Estimated by a model fitted to DFT

estimated r2SCAN+rVV10 predicts that the hexagonal Mg (101̄1)/orthorhombic PtGeSe (010) interface (remark: this method failed a lab check: work of separation) has a work of interfacial separation of 1.7 J/m2.
estimated r2SCAN+rVV10 gives the face-centered cubic Pd (111)/trigonal SrGeTeO₆ (112̄2) interface (remark: this method failed a lab check: work of separation) a work of interfacial separation of 1.2 J/m2.
estimated r2SCAN+rVV10 gives the hexagonal CaIn₂P₂ (0001)/cubic ZrO₂ (111) interface a work of interfacial separation of 1 J/m2.
estimated r2SCAN+rVV10 gives Im-3m Mo(110) on Fm-3m ZrC(100) a work of interfacial separation of 3.5 J/m2.
estimated r2SCAN+rVV10 predicts that the interface between Mo (110) and Sc-terminated ScB₂ (112̄1) (remark: this method has passed no lab check, and failed one on pairs that react) has a work of separation (WoS) of 2.8 J/m2.
estimated r2SCAN+rVV10 gives the cubic FeCo (110)/tetragonal BaTiO₃ (210) interface (remark: this method failed a lab check: work of separation) a work of interfacial separation of 1.8 J/m2.
estimated r2SCAN+rVV10 gives F-43m NiMnSb(111) on P63/mmc Zn(0001) a work of interfacial separation of 2.4 J/m2.
estimated r2SCAN+rVV10 predicts that the interface between Co (0001) and TaN-terminated ε-TaN-structured TaN (112̄1) (remark: this method has passed no lab check, and failed one on pairs that react) has a work of separation (WoS) of 3.5 J/m2.
estimated r2SCAN+rVV10 predicts that the orthorhombic Zr₃AlN (010)/cubic BaMoO₃ (110) interface has a work of interfacial separation of 2.8 J/m2.
estimated r2SCAN+rVV10 predicts that the hexagonal WC (101̄0)/tetragonal V₃B₂ (110) interface has a work of interfacial separation of 6.2 J/m2.
estimated r2SCAN+rVV10 gives P42/mnm CrO2(110) on Pm-3m AuZn(110) a work of interfacial separation of 1.5 J/m2.
estimated r2SCAN+rVV10 predicts that the body-centered cubic Na (100)/monoclinic Y₂Si₂O₇ (110) interface (remark: this method failed a lab check: work of separation) has a work of interfacial separation of 0.5 J/m2.
estimated r2SCAN+rVV10 gives the tetragonal CuAl₂ (101)/cubic LaSn₃ (110) interface a work of interfacial separation of 1.6 J/m2.
estimated r2SCAN+rVV10 predicts that Zn(0001) on W-ended W2B(001) (CuAl2 structure) (remark: this method has passed no lab check, and failed one on pairs that react) has a work of separation (WoS) of 3.5 J/m2.
estimated r2SCAN+rVV10 predicts that the post-perovskite CaPtO₃ (010)/orthorhombic Ba₂ZnAs₂ (110) interface has a work of interfacial separation of 2 J/m2.
estimated r2SCAN+rVV10 predicts that the cubic LaPt₂ (100)/hexagonal SrPd₅ (101̄0) interface has a work of interfacial separation of 3.6 J/m2.